Estimates, from a fitted model

- CaTiVSbO7: ML-estimated E_g ~ 2.4 electron volts
- SbGeBi3Se7: ML-estimated E_g ~ 0.32 electron volts